Surrogate-model predictions for possibly hypothetical materials (not first-principles results).

When a N interstitial in orthorhombic Zn₂SnO₄ [Imma] is calculated with an ML model of the study of a defect (r2SCAN, against HSE06's band edges) (remark: further charges may be stable), the formation energy of the defect with the Fermi level at mid-gap, under growth conditions that favour it is 5.0 eV. We ran ML-r2SCAN+rVV10 on rhombohedral CsTbTaP₅O₁₇ [R3c] (remark: 4f levels left out) and found that its estimated VBM–CBM gap is 4.3 eV. We ran ML-HSE on Ca-site Ga in cubic CaO [Fm3̄m] (remark: further charges may be stable) and found that its ε(+1/0) − Ev is 4.4 eV. We ran ML-r²SCAN on C18H14N8 [P4122] and found that its heat of formation is 0.1 eV/atom.